Surrogate-model predictions

compound & symmetry & case & theory & result \\
\hline
GaP (gallium monophosphide) & - & Mn_Ga–Sc_Ga & estimated HSE & pair binding energy (positive = bound) for n-type limit, EF = Ec 0.05 eV \\
wurtzite AlN & P63mc & In on Al's site next to interstitial K & estimated HSE & pair binding energy (positive = bound) for EF = Ev + Eg/2 0.07 eV \\
3C-carborundum & F-43m, #216 & Al_C–Lu_C & surrogate HSE & pair binding energy (positive = bound) for Al_C[0] + Lu_C[+1] -> (Al_C–Lu_C)[+1] 1.43 eV \\
2H-tungsten(IV) sulfide & - & Ag_W–Be_i & ML-estimated HSE & pair binding energy (positive = bound) for Ag_W[−2] + Be_i[+1] -> (Ag_W–Be_i)[−1] 2.47 eV \\
diamond-cubic Ge & Fd-3m & Pd on Ge's site next to interstitial Ge & ML-predicted HSE & pair binding energy (positive = bound) for Pd_Ge[−1] + Ge_i[0] -> (Pd_Ge–Ge_i)[−1] 1.66 eV \\
rutile germanium(IV) oxide & - & As_Ge–Ca_Ge & estimated HSE & pair binding energy (positive = bound) for As_Ge[+1] + Ca_Ge[+1] -> (As_Ge–Ca_Ge)[+2] 0.22 eV \\
monoclinic zirconium(IV) oxide & - & In_Zr–Mn_Zr & ML-estimated HSE & pair binding energy (positive = bound) for Fermi level at the host's own trapped hole's level 0.1 eV \\
zircon (ZrSiO4) & - & C_Zr–F_O & surrogate HSE & pair binding energy (positive = bound) for C_Zr[−4] + F_O[−1] -> (C_Zr–F_O)[−5] 2.08 eV \\
cubic diindium trioxide & - & Mg_In–Sr_In & ML-HSE & pair binding energy (positive = bound) for Mg_In[0] + Sr_In[−1] -> (Mg_In–Sr_In)[−1] 0.4 eV \\
c-boron nitride & - & C_B–Y_B & ML-HSE & pair binding energy (positive = bound) for neutral pair from neutral constituents 0.81 eV \\
ZnO (zinc monoxide) & - & Al_Zn–N_i & ML-HSE & pair binding energy (positive = bound) for Al_Zn[+1] + N_i[−1] -> (Al_Zn–N_i)[0] 1.05 eV \\
diamond (carbon) & - & Si_C–Mn_i & ML-estimated HSE & pair binding energy (positive = bound) for Si_C[0] + Mn_i[+2] -> (Si_C–Mn_i)[+2] 0.4 eV \\
ordered Hf0.5Zr0.5O2 & Pc, #7 & As_O–Ta_Hf, alloy in an ordered configuration & surrogate HSE & pair binding energy (positive = bound) for As_O[+3] + Ta_Hf[+1] -> (As_O–Ta_Hf)[+4] -0.06 eV \\
monoclinic gallium sesquioxide & - & In_Ga–Nb_Ga & ML-HSE & pair binding energy (positive = bound) for In_Ga[0] + Nb_Ga[+2] -> (In_Ga–Nb_Ga)[+2] 0.05 eV \\
CaF2 (calcium difluoride) & Fm-3m, #225 & Al_Ca–N_F & ML-HSE & pair binding energy (positive = bound) for neutral pair from neutral constituents 6.45 eV \\
CdTe (cadmium(II) telluride) & - & Sc_Cd–v_Te & surrogate HSE & pair binding energy (positive = bound) for neutral pair from neutral constituents 0.19 eV \\
zinc blende boron monoarsenide & - & F_As–Li_i & ML-HSE & pair binding energy (positive = bound) for F_As[−1] + Li_i[+1] -> (F_As–Li_i)[0] 1.5 eV \\
theta-aluminum(III) oxide & - & P_O–F_i & ML-predicted HSE & pair binding energy (positive = bound) for P_O[+3] + F_i[+1] -> (P_O–F_i)[+4] 3.42 eV \\
rhombohedral lanthanum aluminium oxide & - & B_La–W_La & ML-HSE & pair binding energy (positive = bound) for n-type limit, EF = Ec 0.82 eV \\
HfO2 & Pca21 & N on O's site next to interstitial Hf & ML-estimated HSE & pair binding energy (positive = bound) for neutral pair from neutral constituents 3.43 eV \\
wurtzite GaN & P63mc & Te on N's site next to a vacancy of Ga & surrogate HSE & pair binding energy (positive = bound) for EF = Ev + Eg/2 4.2 eV \\
InGaZnO4 (indium gallium zinc oxide) & P2/m, #10 & Mn_Zn–Li_i, alloy in an ordered configuration & ML-predicted HSE & pair binding energy (positive = bound) for Mn_Zn[0] + Li_i[+1] -> (Mn_Zn–Li_i)[+1] 0.01 eV \\
tetragonal strontium titanium trioxide & - & Ca_Sr–Ga_Ti & ML-HSE & pair binding energy (positive = bound) for Ca_Sr[0] + Ga_Ti[+1] -> (Ca_Sr–Ga_Ti)[+1] 0.01 eV \\
anatase (titanium(IV) oxide) & - & W_Ti–Fe_i & ML-estimated HSE & pair binding energy (positive = bound) for W_Ti[0] + Fe_i[+1] + e⁻ -> (W_Ti–Fe_i)[0] 0.13 eV \\